# Surrogate-model predictions for known or invented materials (not first-principles results)

* Ga₂MgBaSi(010) surface (space group Imm2): an ML model of the study of adsorption in HSE06 (starting from r2SCAN's structures) HSE06-calculated hydrogen adsorption energy ΔE_H -0.33 eV